CuSc5La8 (I-4) by ML-r2SCAN => plasma frequency 1.45 eV
Cu5MgLa6 (Cmmm) by ML-r2SCAN => plasma frequency 3.68 eV
Al2RhCoZr2 (Pmc2_1) by ML-r2SCAN => plasma frequency 2.23 eV
Al2Lu5Te (I4/mcm) by ML-r2SCAN => plasma frequency 2.22 eV